ML estimates for possibly hypothetical materials:

[ML-DFT-HSE06] GeS₂ [I4̄2d], native Ge interstitial (remark: further charges may be stable): (-1/0) CTL above the VBM = 2.50 eV
[ML-DFT-r2SCAN] GdFe₂Ge₂ [I4/mmm], Ge_Fe + Fe_Ge antisite pair, charge: 0: defect formation energy E_form of a closely spaced antisite pair = 2.23 eV
[ML-r2SCAN with hybrid band edges] a-Lu₀.₇Ti₀.₃O₁.₂N₀.₃–ML MoTe₂ interface (remark: a learned potential made the glass; this method failed a lab check): conduction band offset (CBO, Lu₀.₇Ti₀.₃O₁.₂N₀.₃ relative to MoTe₂) = 1.94 eV
[an ML model of a learned potential] Ta–Si–La–O glass (12.7 at.% Ta, 12 at.% Si, 7.8 at.% La and 67.5 at.% O): specific mass = 5.42 g/cm3
[ML-DFT-r2SCAN] amorphous Na25Ti24Hf51 (remark: a learned potential made the glass): gravimetric density = 8.17 g/cm3
[ML-r2SCAN+rVV10] ML Sb₂Te₃/NiAl(110): ideal work of separation (unrelaxed) = 1.02 J/m²
[ML-r2SCAN+rVV10] Cs₂HgS₂ [P2/m]: estimated VBM–CBM gap = 2.60 eV
[ML-HSE06 + spin-orbit coupling] InAlP (18.75% In)/AlGaAs (43.75% Al) heterostructure, strained to GaAs (001) (remark: this method failed a lab check): conduction-band edge of Al₀.₄₃₇₅Ga₀.₅₆₂₅As above that of In₀.₁₈₇₅Al₀.₈₁₂₅P = 0.52 eV
[ML-r2SCAN with HSE06's shift] GeAsTeSe glass (atomic ratio Ge:As:Te:Se = 16:41:30:13) (remark: a learned potential made the glass; this method failed a lab check): estimated Tauc bandgap Eg = 0.81 eV
[ML-DFT-r2SCAN] SiC [F4̄3m], H incorporated on the C sublattice (remark: further charges may be stable): (-1/0) CTL above the VBM = 2.48 eV
[ML-DFT-HSE06] CsAgBeBr₄ [P2₁/m]: estimated VBM–CBM gap = 4.47 eV
[ML-r2SCAN+rVV10 with HSE06 band edges] R-3m Sb2Te3(0001) on I-42d CdGeAs2(110): valence-band edge of Sb₂Te₃ above that of CdGeAs₂ = 0.01 eV